Neural-network predictions for known or invented materials (not first-principles results).

According to ML-r2SCAN+rVV10, a-BZnOx (B:Zn = 72:28) (remark: a learned potential made the glass) has a Young's modulus of 54 GPa.
At the ML-r2SCAN+rVV10 level, a-GaAlZnOx (Ga:Al:Zn = 53:24:23) (remark: a learned potential made the glass) shows a Young's modulus of 112 GPa.
At the ML-r2SCAN+rVV10 level, a-Ge–Si–Te–S (24 at.% Ge, 4 at.% Si, 30 at.% Te and 42 at.% S) (remark: a learned potential made the glass) shows a Young's modulus of 17.5 GPa.
At the ML-r2SCAN+rVV10 level, amorphous aluminum silicon calcium oxide (Si/(Al+Si+Ca) = 0.1, Ca/(Al+Si+Ca) = 0.03) (remark: a learned potential made the glass) shows a Young's modulus of 146 GPa.
At the ML-r2SCAN+rVV10 level, a-Nb-Si-Y-O-N (cation ratio Nb:Si:Y = 43:42:15, N/(N+O) = 0.32) (remark: a learned potential made the glass) shows a Young's modulus of 115 GPa.
At the ML-r2SCAN+rVV10 level, a-ScSiTaLaOx (Sc:Si:Ta:La = 47:30:18:5) (remark: a learned potential made the glass) shows a Young's modulus of 99 GPa.
According to ML-r2SCAN+rVV10, a-Ge–Sb–Te–S (8 at.% Ge, 7 at.% Sb, 38 at.% Te and 47 at.% S) (remark: a learned potential made the glass) has a Young's modulus of 17.7 GPa.
At the ML-r2SCAN+rVV10 level, amorphous yttrium aluminum boron oxide (Al/(Y+Al+B) = 0.38, B/(Y+Al+B) = 0.23) (remark: a learned potential made the glass) shows a Young's modulus of 108 GPa.
According to ML-r2SCAN+rVV10, a-Hf-B-O-N (cation ratio Hf:B = 54:46, N/(N+O) = 0.2) (remark: a learned potential made the glass) has a Young's modulus of 119 GPa.
At the ML-r2SCAN+rVV10 level, a-HfAlZrOx (Hf:Al:Zr = 44:34:22) (remark: a learned potential made the glass) shows a Young's modulus of 150 GPa.
At the ML-r2SCAN+rVV10 level, amorphous Hf45La44Ba6Si5 oxynitride with 14% N (remark: a learned potential made the glass) shows a Young's modulus of 96 GPa.
At the ML-r2SCAN+rVV10 level, a-Si-Zr-O-N (cation ratio Si:Zr = 71:29, N/(N+O) = 0.2) (remark: a learned potential made the glass) shows a Young's modulus of 100 GPa.
At the ML-r2SCAN+rVV10 level, a-SiBTiAlOx (Si:B:Ti:Al = 35:33:16:16) (remark: a learned potential made the glass) shows a Young's modulus of 57 GPa.
At the ML-r²SCAN level, amorphous Fe–Pt–Zr alloy (65 at.% Fe, 22 at.% Pt and 13 at.% Zr) (remark: a learned potential made the glass; the modulus is about 15% above a fully relaxed glass's) shows a Young's modulus of 122 GPa.
At the ML-r2SCAN+rVV10 level, a-YSiBaOx (Y:Si:Ba = 52:34:14) (remark: a learned potential made the glass) shows a Young's modulus of 84 GPa.
At the ML-r2SCAN+rVV10 level, a-AlScHfOx (Al:Sc:Hf = 45:32:23) (remark: a learned potential made the glass) shows a Young's modulus of 145 GPa.
At the ML-r2SCAN+rVV10 level, a-HfSiYZrOx (Hf:Si:Y:Zr = 41:26:22:11) (remark: a learned potential made the glass) shows a Young's modulus of 116 GPa.
At the ML-r2SCAN+rVV10 level, a-Al-Si-O-N (cation ratio Al:Si = 53:47, N/(N+O) = 0.22) (remark: a learned potential made the glass) shows a Young's modulus of 141 GPa.
According to ML-r2SCAN+rVV10, a-Y-O-N (N/(N+O) = 0.57) (remark: a learned potential made the glass) has a Young's modulus of 101 GPa.
At the ML-r2SCAN+rVV10 level, a-TaPMgOx (Ta:P:Mg = 51:26:23) (remark: a learned potential made the glass) shows a Young's modulus of 82 GPa.
According to ML-r2SCAN+rVV10, a-Zn-Ga-In-O (cation ratio Zn:Ga:In = 77:16:7) (remark: a learned potential made the glass) has a Young's modulus of 93 GPa.
At the ML-r2SCAN+rVV10 level, a-Ge–As–Se–S (36 at.% Ge, 16 at.% As, 37 at.% Se and 11 at.% S) (remark: a learned potential made the glass) shows a Young's modulus of 26.2 GPa.
According to ML-r²SCAN, amorphous NbHfLa alloy (atomic ratio Nb:Hf:La = 70:20:10) (remark: a learned potential made the glass; the modulus is about 15% above a fully relaxed glass's) has a Young's modulus of 72 GPa.
According to ML-r2SCAN+rVV10, a-HfZrSiBOx (Hf:Zr:Si:B = 54:22:18:6) (remark: a learned potential made the glass) has a Young's modulus of 123 GPa.